ML estimates for possibly hypothetical materials.

## Co<sub>2</sub>RbSb<sub>2</sub> [I4/mmm, tetragonal]
ML-DFT-r2SCAN results
remark: without LO-TO splitting
top optical phonon: 237 cm⁻¹

## PbCsI<sub>3</sub> [Pm-3m, cubic], neutral Cs vacancy defect, Cs-rich
ML-r2SCAN+rVV10 results
defect formation energy: 3.66 eV

## amorphous Si77K23 oxide
ML-r2SCAN+rVV10 results
remark: a learned potential made the glass
formation energy: -2.89 eV/atom

## Ga<sub>8</sub>Si [R-3, rhombohedral], (0001) face
ML-DFT-r2SCAN results
surface energy: 0.42 J/m²

## Li<sub>7</sub>Sc<sub>7</sub>Sn<sub>7</sub>P<sub>4</sub>Ru [Pnma, orthorhombic]
ML-DFT-r2SCAN results
remark: without LO-TO splitting
top optical phonon: 446 cm⁻¹

## ordered Hg<sub>0.5</sub>Cd<sub>0.5</sub>S [P2<sub>1</sub>, monoclinic]
ML-DFT-HSE06 results
electronic permittivity: 6.03

## Sc<sub>2</sub>Ge<sub>3</sub>As<sub>3</sub>Os<sub>4</sub>Ru<sub>4</sub> [Cmmm, orthorhombic], (131) face
an ML model of the study of adsorption in HSE06 (starting from r2SCAN's structures) results
adsorption energy of O by HSE06: -0.56 eV

## Tl<sub>2</sub>MgGd [P4/mmm, tetragonal], (001) face
ML-DFT-r2SCAN results
work function: 3.38 eV